All values below are estimates from a machine-learned model of what the named method would give, not calculations or measurements. Some random noise has been added.

For the TiAl(101)/HfO2(101) (tetragonal zirconia type) interface after the addition of Cl at an areal density of 3.3 nm^-2 (remark: not checked against measurements), the ML-predicted DFT (r2SCAN) work of separation is 0.3 J/m2.
Here the relaxed film-substrate work of separation for the Pb(001)/Sn-ended 211 MAX-structured Zr2SnC(0001) interface after the addition of an amount of C equivalent to 1/3 ML (remark: this method has passed no lab check, and failed one on pairs that react) is given by ML-predicted r²SCAN+rVV10 as 0.7 J/m2.
We report the ML-predicted r²SCAN+rVV10 relaxed interfacial work of separation for Co(0001) on delafossite-structured PdCoO2(01-12) with 7.3e14 atoms/cm² of F where the two meet (remark: this method has passed no lab check, and failed one on pairs that react) as 0.8 J/m2.
Going by ML-predicted DFT (r2SCAN), the relaxed work of adhesion for fluorite-structured CeO2(111) covered first with H at 1/2 monolayer coverage and then with Pt(111) (remark: not checked against measurements) should be about 0.62 J/m2.
For the relaxed separation work of an overlayer of Nb(110) on FeB-structured HfSi(210) with O at a dose of 1.0e15 cm^-2 at the buried interface (remark: this method has passed no lab check, and failed one on pairs that react), ML-predicted r²SCAN+rVV10 yields about 1.9 J/m2.
Note that the ML-predicted DFT (r2SCAN) work of separation for the Ir(001)/TiO2-ended cubic perovskite-structured BaTiO3(001) junction incorporating 1.6e14 atoms/cm² of C (remark: not checked against measurements) is 1.03 J/m2.
Note on Au(001) on CuAl2-structured W2B(101) with 0.85 ML of H where the two meet (remark: this method has passed no lab check, and failed one on pairs that react): film-substrate work of separation (including relaxation, with the impurity remaining on the surface where it is more stable) with ML-predicted r²SCAN+rVV10 is 2.0 J/m2.
If you need the work of adhesion (energy per area to part the interface into relaxed surfaces, leaving the impurity where the energy is lower) for an overlayer of TiN(001) on rhenium diboride-structured ReB2(11-20) with 13.4 S atoms per square nanometre at the buried interface (remark: not checked against measurements), ML-predicted DFT (r2SCAN) gives 0.17 J/m2.
For a system consisting of the Cu3Au(111)-on-CrB-structured VB(101) interface carrying 0.17 ML of B (remark: this method has passed no lab check, and failed one on pairs that react), the ML-predicted r²SCAN+rVV10 work of separation (relaxed, with the impurity staying on whichever surface gives the lower energy) is 3.5 J/m2.
